Estimated by a model fitted to DFT

* zinc-blende InP (space group F-43m), B on In's site next to W on In's site: ML-predicted HSE E$_{bind}$ for $\mathrm{B_{In}}^{0}$ + $\mathrm{W_{In}}^{2+}$ -> ($\mathrm{B_{In}}$-$\mathrm{W_{In}}$)$^{2+}$ (energy cost of separating the pair) 0.08 eV
* monoclinic hafnia, interstitial N diffusion, q=-1: ML-r²SCAN migration barrier 1.97 eV
* gallium(III) nitride (GaN), $\mathrm{Nb_{Ga}}$–$\mathrm{Ga_{i}}$ complex: estimated HSE (remark: shallow levels aren't counted) charge-state transition level (3+/2+) under the CBM 1.32 eV
* β-Si3N4 (space group P63/m), vacancy of Si next to interstitial vanadium (V, which isn't a vacancy): surrogate HSE E$_{bind}$ for $\mathrm{V_{Si}}^{4-}$ + $\mathrm{vanadium_{i}}^{+}$ -> ($\mathrm{V_{Si}}$-$\mathrm{vanadium_{i}}$)$^{3-}$ (energy cost of separating the pair) 5.25 eV
* cadmium telluride (CdTe), interstitial Hf diffusion, q=+4: estimated HSE migration barrier 1.45 eV
* zinc-blende Si$_{0.5}$Ge$_{0.5}$ (space group F$\bar{4}$3m, cubic), complex formed by an O-for-Si substitution and vanadium at an interstitial site, ordered alloy structure: surrogate HSE (remark: shallow levels aren't counted) charge-state transition level (0/−) referenced to the VBM 0.87 eV
* cubic calcium fluoride, $\mathrm{Mg_{Ca}}$–$\mathrm{Nb_{Ca}}$ complex: ML-HSE E$_{bind}$ for neutral defects (energy cost of separating the pair) 0.17 eV
* β-Ga2O3 (space group C2/m), Sb on Ga's site next to interstitial N: estimated HSE E$_{bind}$ for $\mathrm{Sb_{Ga}}^{2+}$ + $\mathrm{N_{i}}^{+}$ -> ($\mathrm{Sb_{Ga}}$-$\mathrm{N_{i}}$)$^{3+}$ (energy cost of separating the pair) -0.84 eV
* zirconium orthosilicate (ZrSiO$_{4}$) (space group I4$_{1}$/amd, tetragonal), $\mathrm{Be_{Zr}}$–$\mathrm{Se_{O}}$ complex: ML-estimated HSE E$_{bind}$ for $\mathrm{Be_{Zr}}^{2-}$ + $\mathrm{Se_{O}}^{+}$ -> ($\mathrm{Be_{Zr}}$-$\mathrm{Se_{O}}$)$^{-}$ (energy cost of separating the pair) 2.22 eV
* ordered Hf$_{0.5}$Zr$_{0.5}$O$_{2}$ (space group Pc, monoclinic), $\mathrm{Be_{Hf}}$–$\mathrm{Zn_{Hf}}$ complex, ordered alloy structure: ML-HSE (remark: shallow levels aren't counted) charge-state transition level (−/2−) referenced to the VBM 1.44 eV
* magnesia (MgO), $\mathrm{Ti_{Mg}}$–$\mathrm{Co_{i}}$ complex: surrogate HSE (remark: shallow levels aren't counted) charge-state transition level (0/−) referenced to the VBM 6.04 eV
* 2H-tungsten diselenide (space group P6$_{3}$/mmc, hexagonal), $\mathrm{Te_{Se}}$–$\mathrm{Te_{Se}}$ complex: ML-estimated HSE E$_{bind}$ for n-type limit, E$_{F}$ = E$_{c}$ (energy cost of separating the pair) -0.1 eV
* 4H-silicon carbide, $\mathrm{Sb_{Si}}$–$\mathrm{V_{Si}}$ complex: estimated HSE (remark: shallow levels aren't counted) charge-state transition level (−/2−) referenced to the VBM 2.31 eV
* bixbyite In2O3 (space group Ia-3), S on O's site next to Se on O's site: surrogate HSE (remark: shallow levels aren't counted) charge-state transition level (6+/4+) referenced to the VBM 0.48 eV
* aluminum nitride (AlN), $\mathrm{C_{N}}$–$\mathrm{Si_{N}}$ complex: surrogate HSE (remark: shallow levels aren't counted) charge-state transition level (+/0) referenced to the VBM 1.89 eV
* gallium antimonide (GaSb), $\mathrm{Mo_{Ga}}$–$\mathrm{N_{i}}$ complex: ML-estimated HSE E$_{bind}$ for $\mathrm{Mo_{Ga}}^{+}$ + $\mathrm{N_{i}}^{-}$ -> ($\mathrm{Mo_{Ga}}$-$\mathrm{N_{i}}$)$^{0}$ (energy cost of separating the pair) 0.65 eV
* TiO2 (space group P42/mnm), Al migration by the interstitial mechanism, rutile, charge +1: ML-HSE migration barrier 1.16 eV
* diamond cubic Si (space group Fd-3m), Se on Si's site next to interstitial Mn: ML-HSE E$_{bind}$ for p-type limit, E$_{F}$ = E$_{v}$ (energy cost of separating the pair) -0.53 eV
* diamond-cubic Ge (space group Fd-3m), Cu on Ge's site next to a vacancy of Ge: ML-HSE (remark: shallow levels aren't counted) charge-state transition level (0/−) referenced to the VBM 0.12 eV
* sinoite (disilicon dinitride oxide), $\mathrm{Sn_{Si}}$–$\mathrm{Sn_{Si}}$ complex: surrogate HSE E$_{bind}$ for $\mathrm{Sn_{Si}}^{2-}$ + $\mathrm{Sn_{Si}}^{0}$ -> ($\mathrm{Sn_{Si}}$-$\mathrm{Sn_{Si}}$)$^{2-}$ (energy cost of separating the pair) 0.37 eV
* α-quartz silicon dioxide, interstitial Lu diffusion, q=+1: estimated r²SCAN migration barrier 0.78 eV
* α-Al2O3 (space group R-3c), interstitial F next to interstitial Mn: estimated HSE (remark: shallow levels aren't counted) charge-state transition level (−/2−) referenced to the VBM 7.54 eV
* h-boron nitride (space group P6$_{3}$/mmc, hexagonal), $\mathrm{C_{N}}$–$\mathrm{Cl_{N}}$ complex: estimated HSE E$_{bind}$ for $\mathrm{C_{N}}^{-}$ + $\mathrm{Cl_{N}}^{+}$ -> ($\mathrm{C_{N}}$-$\mathrm{Cl_{N}}$)$^{0}$ (energy cost of separating the pair) 1.46 eV
* hexagonal lanthana, $\mathrm{C_{O}}$–$\mathrm{Cd_{La}}$ complex: ML-predicted HSE E$_{bind}$ for $\mathrm{C_{O}}^{2-}$ + $\mathrm{Cd_{La}}^{-}$ -> ($\mathrm{C_{O}}$-$\mathrm{Cd_{La}}$)$^{3-}$ (energy cost of separating the pair) 0.37 eV
* hafnon (hafnium orthosilicate), $\mathrm{Zn_{Hf}}$–$\mathrm{V_{Hf}}$ complex: ML-estimated HSE E$_{bind}$ for $\mathrm{Zn_{Hf}}^{-}$ + $\mathrm{V_{Hf}}^{0}$ -> ($\mathrm{Zn_{Hf}}$-$\mathrm{V_{Hf}}$)$^{-}$ (energy cost of separating the pair) 0.97 eV
* Y2O3 (space group Ia-3), Bi migration by the interstitial mechanism, bixbyite, charge +1: ML-estimated r²SCAN migration barrier 1.21 eV
* cubic diamond (carbon), $\mathrm{Mg_{C}}$–$\mathrm{Na_{i}}$ complex: surrogate HSE E$_{bind}$ for $\mathrm{Mg_{C}}^{0}$ + $\mathrm{Na_{i}}^{+}$ -> ($\mathrm{Mg_{C}}$-$\mathrm{Na_{i}}$)$^{+}$ (energy cost of separating the pair) 2.14 eV
* NiSi (space group Pnma), F migration by the interstitial mechanism, orthorhombic: ML-predicted r²SCAN migration barrier 0.54 eV
* bulk 2H-tungsten disulphide, interstitial Cr diffusion, q=+3: estimated r²SCAN migration barrier 1.36 eV
* rutile stannic oxide, interstitial C diffusion, q=+2: surrogate HSE migration barrier 1.43 eV
* aluminum arsenide (AlAs), $\mathrm{V_{As}}$-mediated $\mathrm{Si_{As}}$ diffusion, q=-2: ML-estimated r²SCAN migration barrier 2.72 eV
* bixbyite scandia, interstitial Ca diffusion, q=+2: surrogate r²SCAN migration barrier 1.85 eV